the Al0.9375In0.0625N–Ga0.625Al0.375N heterointerface, strained to AlN (0001) was studied in ML-HSE06 with spin–orbit coupling (remark: this method failed a lab check), where its conduction band offset Ec(Al0.375Ga0.625N) − Ec(In0.0625Al0.9375N) equals -0.53 eV. Within ML-r2SCAN+rVV10, the HfN (100)/ML phosphorene contact is found to have an unrelaxed W_sep of 1.82 J m-2.